Machine-learning estimates, not calculations

Within ML-estimated r2SCAN+rVV10, Ta2Se(001)/Cu3Sn(001) is found to have an interface separation energy of 0.6 J/m2.
LaCuO3(10-14)/cadmium fluoride (110) was studied in ML-estimated r2SCAN+rVV10 (remark: this method failed a lab check: work of separation), where its interface separation energy equals 1.1 J/m2.
Within ML-estimated r2SCAN+rVV10, zinc tin arsenide (110)/sodium lutetium sulfide (10-14) is found to have an interface separation energy of 0.5 J/m2.
Within ML-estimated r2SCAN+rVV10, Pm-3m FeNi3(111) on Cmcm TiSi2(010) is found to have an interface separation energy of 4.4 J/m2.
triiron silicide (100)/AgScSe2(10-12) was studied in ML-estimated r2SCAN+rVV10 (remark: this method failed a lab check: work of separation), where its interface separation energy equals 2 J/m2.
Within ML-estimated r2SCAN+rVV10, PdGa(100)/tantalum dioxide (100) is found to have an interface separation energy of 1.1 J/m2.
platinum(II) sulfide (100)/calcium chloride (100) was studied in ML-estimated r2SCAN+rVV10, where its interface separation energy equals 0.5 J/m2.
Within ML-estimated r2SCAN+rVV10, TbMg(110)/NdGa2(0001) is found to have an interface separation energy of 2 J/m2.
Within ML-estimated r2SCAN+rVV10, P4/mmm TiAl(101) on P3121 GeO2(10-10) (remark: this method failed a lab check: work of separation) is found to have an interface separation energy of 3.6 J/m2.
Within ML-estimated r2SCAN+rVV10, I41md TaAs(103) on Immm K2PtS2(011) (remark: this method failed a lab check: work of separation) is found to have an interface separation energy of 0.4 J/m2.
Within ML-estimated r2SCAN+rVV10, ditantalum boride (101)/dititanium oxide (0001) is found to have an interface separation energy of 4.7 J/m2.
dicobalt boride (101)/distrontium germanide (001) was studied in ML-estimated r2SCAN+rVV10 (remark: this method failed a lab check: work of separation), where its interface separation energy equals 2.1 J/m2.
Ti2InN(10-10)/barium zinc oxysulfide (110) was studied in ML-estimated r2SCAN+rVV10 (remark: this method failed a lab check: work of separation), where its interface separation energy equals 1.7 J/m2.
P2/c Lu2WO6(001) on Pna21 LiB3O5(100) was studied in ML-estimated r2SCAN+rVV10, where its interface separation energy equals 2.2 J/m2.
silver(110)/cesium hexafluorogermanate (110) was studied in ML-estimated r2SCAN+rVV10 (remark: this method failed a lab check: work of separation), where its interface separation energy equals 0.3 J/m2.
P-3m1 NiTe2(0001) on C2/m Y2Si2O7(110) was studied in ML-estimated r2SCAN+rVV10 (remark: this method failed a lab check: work of separation), where its interface separation energy equals 0.4 J/m2.
R-3c LaAlO3(01-12) on Cmcm Gd3NbO7(010) was studied in ML-estimated r2SCAN+rVV10, where its interface separation energy equals 3.1 J/m2.
I4/mcm Nb5Si3(110) on I-42d AgInSe2(110) was studied in ML-estimated r2SCAN+rVV10 (remark: this method failed a lab check: work of separation), where its interface separation energy equals 2.6 J/m2.
Within ML-estimated r2SCAN+rVV10, Fm-3m YSb(100) on I4/mmm MoSi2(001) is found to have an interface separation energy of 1.6 J/m2.
Within ML-estimated r2SCAN+rVV10, niobium carbide (100)/LaGa2(10-12) is found to have an interface separation energy of 1.7 J/m2.
Within ML-estimated r2SCAN+rVV10, Fm-3m NaCl(110) on Pnma CaTiO3(100) is found to have an interface separation energy of 0.9 J/m2.
rhombohedral alumina(01-12)/barium disilicate (100) was studied in ML-estimated r2SCAN+rVV10, where its interface separation energy equals 0.7 J/m2.
Within ML-estimated r2SCAN+rVV10, Pt2Si3(0001)/tetragonal molybdenum dioxide (101) is found to have an interface separation energy of 2.4 J/m2.
Within ML-estimated r2SCAN+rVV10, Gd2BiO2(001)/TiIr3(110) is found to have an interface separation energy of 3.4 J/m2.
Within ML-estimated r2SCAN+rVV10, a film of ruthenium aluminide (110) on ditantalum boride (101) (remark: this method has passed no lab check, and failed one on pairs that react) is found to have a work of interfacial separation per unit area of 4.4 J/m2.
R-3m RbNdS2(10-11) on F-43m GaN(110) was studied in ML-estimated r2SCAN+rVV10, where its interface separation energy equals 0.5 J/m2.
Pm-3m YPd3(100) on Im-3m Li(111) was studied in ML-estimated r2SCAN+rVV10, where its interface separation energy equals 2.8 J/m2.
CuAu3(111)/tin tungstate (010) was studied in ML-estimated r2SCAN+rVV10 (remark: this method failed a lab check: work of separation), where its interface separation energy equals 0.8 J/m2.
Within ML-estimated r2SCAN+rVV10, Zr3O(10-11)/dinickel silicide (001) is found to have an interface separation energy of 4.1 J/m2.
lithium antimonide (111)/SrAgP(10-10) was studied in ML-estimated r2SCAN+rVV10, where its interface separation energy equals 0.9 J/m2.
Within ML-estimated r2SCAN+rVV10, I4/mcm CuAl2(101) on Fm-3m GdSb(100) is found to have an interface separation energy of 1.5 J/m2.
SrMg(111)/TiPtGe(110) was studied in ML-estimated r2SCAN+rVV10 (remark: this method failed a lab check: work of separation), where its interface separation energy equals 2.3 J/m2.